Surrogate-model predictions

Calculations on a complex of Mo replacing a Hf atom and Zr replacing a Hf atom in polar orthorhombic HfO2 with ML-estimated HSE06 yield a binding energy (positive if they attract) (between neutral defects) of -0.01 eV.
With surrogate HSE06, we obtain for a nearest-neighbor pair of tantalum replacing a beryllium atom and substitutional silver on the beryllium sublattice in wurtzite BeO a binding energy associated with Ag_Be(-1) + Ta_Be(+2) → Ag_Be–Ta_Be(+1) of 1.5 eV.
Calculations on an interstitial Na atom and an extra Na atom between lattice sites side by side in wurtzite GaN with ML-HSE06 yield a binding energy (positive if they attract) (between neutral defects) of -0.31 eV.
With estimated HSE06, we obtain for the F interstitial with the O_i defect as its nearest neighbour in α-quartz SiO2 a binding energy (positive if they attract) (between neutral defects) of 1.91 eV.
Calculations on an interstitial Cu atom next to In at a site normally held by Si in 4H-SiC with ML-estimated HSE06 yield a binding energy (Fermi level at the conduction band's bottom) of -0.18 eV.
Calculations on a single La atom replacing Hf directly beside Zr on the Hf sublattice in Hf0.5Zr0.5O2 in hafnia's polar orthorhombic form, with Hf and Zr in alternate (001) planes with estimated HSE06 yield a charge-neutral pair binding energy of 0.05 eV.
With estimated HSE06, we obtain for Ge on Si's site next to Te on N's site in β-Si3N4 (P63/m) a binding energy (attraction positive) for Ge_Si(0) + Te_N(+2) → Ge_Si–Te_N(+2) of 0.29 eV.
With estimated HSE06, we obtain for Sn at a Ga site beside a Si_O substitution in monoclinic Ga2O3 a binding energy (attraction positive) for Si_O(0) + Sn_Ga(+1) → Si_O–Sn_Ga(+1) of 0.23 eV.
With ML-predicted HSE06, we obtain for a Cl interstitial next to an extra, interstitial Cu atom in diamond cubic Si a complex binding energy for total charge 0 of 0.88 eV.
With ML-HSE06, we obtain for Ca on Al's site next to interstitial O in wurtzite AlN a binding energy for Ca_Al(+1) + O_i(+1) → Ca_Al–O_i(+2) of 0.77 eV.
Calculations on the O_As-Na_i complex in zinc-blende AlAs (F-43m) with ML-estimated HSE06 yield a binding energy of the pair in charge state 0 of 1.02 eV.
With ML-estimated HSE06, we obtain for Be substituting for Al paired with an extra, interstitial Na atom in α-Al2O3 a neutral binding energy of 7.84 eV.